Estimates, from a fitted model

Columns: ML-estimated thermal conductivity κ [W/(cm K)]; ML-estimated Debye temperature [K]
NdAl0.93Ge0.882Ga0.098 0.0241 382
SeMoO$_{4}$ 0.0253 287
V$_{9}$Zr$_{9}$Ba$_{2}$O$_{4}$ 0.0340 302
CaMgGe$_{2}$O$_{6}$ 0.054 519
ErCa$_{4}$Gd$_{3}$O$_{10}$ 0.0155 425
YSbSe2O (P4/nmm) 0.0170 223
Ho$_{0.46}$Ga$_{0.54}$P 0.0435 338
Zn$_{0.4}$Be$_{0.6}$Sb 0.056 305
Tl$_{3}$NbS$_{3.54}$Se$_{0.46}$ 0.00339 132
CeSbS$_{2}$O 0.0091 256
NiSb3 0.213 239
AgBr$_{0.4}$I$_{0.6}$ 0.00191 105
Bi$_{2}$CdS$_{6}$ 0.0123 208
CdNa$_{2}$S$_{2}$ 0.0205 274
Ni$_{2}$Ge$_{3}$ 0.338 354
Hf$_{2}$Ba$_{3}$S$_{7}$ 0.0096 269
KPr(WO4)2 (C2/c) 0.0258 310
In0.86Ga0.14As (F-43m) 0.079 251
Mn$_{0.04}$Co$_{0.96}$ 0.83 454
S5Zr 0.0409 227
GdYNa$_{2}$F$_{8}$ (I4$_{1}$/a) 0.0340 366
Mg$_{2}$Ge$_{0.49}$C$_{0.51}$ 0.052 602
Si$_{0.3}$Ge$_{2.7}$N$_{3.71}$O$_{0.22}$ (Fd-3m) 0.175 698
Zn$_{2}$Lu$_{2}$O$_{5}$ 0.069 382